Formula  Symmetry  Case  Method  Valence band maximum below the vacuum level [eV]
(10-17)-oriented AlLaO₃ surface  R-3c  from the bulk band edges  ML-HSE06  7.32
Mn2IF3  Pc  (010) surface, from the bulk band edges  ML-r2SCAN+U+rVV10  6.02
(0 1 0)-oriented TiMn₃Co₅O₁₆ surface  Cm  from the bulk band edges  ML-r2SCAN  6.68
(0 1 1)-oriented C₃H₂CuN₇ surface  P2₁/c  from the bulk band edges  ML-r2SCAN+rVV10  5.48